Learned estimates of DFT results for materials that may not exist (not first-principles results):

ML-r2SCAN with HSE06 band edges predicts that Ti on Hf's site in Hf3SnO8 [P2] (remark: further charges may be stable) has a charge-state transition level (0/−1) referenced to the VBM of 4.42 eV.

ML-r2SCAN gives the (1-11) face of O48 Si23 Tc1 [P1] (from the bulk band edges) an ionisation energy of 6.93 eV.